PdNi<sub>6</sub>Cu (space group Fm-3m), (111) facet
functional: ML-RPBE
adsorption energy of atomic nitrogen at the GGA-RPBE level: -0.10 eV